Surrogate-model predictions

Within ML-estimated HSE06, the B_Hf-F_O complex in polar orthorhombic HfO2 (Pca21) (remark: shallow levels aren't counted) is found to have an energy of the -2/-3 transition above the valence band top of 5.62 eV.